| compound | space group | system | method | γ_surf [J m-2] |
|---|---|---|---|---|
| LiLa3Se4 | I4/mcm | (101) surface | ML-DFT-r2SCAN | 0.61 |
| AlCoGa (210) surface | F-43m, #216 | - | ML-DFT-r2SCAN | 1.50 |
| MoO4Ta (130) surface | I41, #80 | - | ML-DFT-r2SCAN | 1.28 |
| Cu3SnO5 | P4/mmm | (210) surface | ML-r2SCAN+rVV10 | 1.17 |
| C3Ca2Zr2 (10-1) surface | C2/m, #12 | - | ML-DFT-PBEsol | 1.15 |
| AlCr2O12V3 (100) surface | C2/m, #12 | - | ML-DFT-r2SCAN | 0.84 |
| VZn2 | I4/mmm | (112) surface | ML-DFT-r2SCAN | 1.71 |
| marcasite NaO2 (010) surface | - | - | ML-DFT-r2SCAN | 0.28 |
| Ca7Cu5 (111) surface | I4mm, #107 | - | ML-DFT-r2SCAN | 0.60 |
| Ti2TaN2 | I4/mmm | (001) surface | ML-DFT-r2SCAN | 1.70 |
| Al2Sc5Tl (112) surface | I4/mcm, #140 | - | ML-r2SCAN+rVV10 | 1.52 |
| Ca2La2NiTe2O12 | R-3 | (0001) surface | ML-r2SCAN+U | 0.89 |
| Al2As8Zn3 (001) surface | P-1, #2 | - | ML-r2SCAN+rVV10 | 0.55 |
| B6Mg2Ni21 (331) surface | Fm-3m, #225 | - | ML-DFT-PBEsol | 2.57 |
| GaNbO6RaSr (111) surface | F-43m, #216 | - | ML-DFT-r2SCAN | 1.34 |
| CrMgN2 (100) surface | Pmm2, #25 | - | ML-DFT-r2SCAN | 1.69 |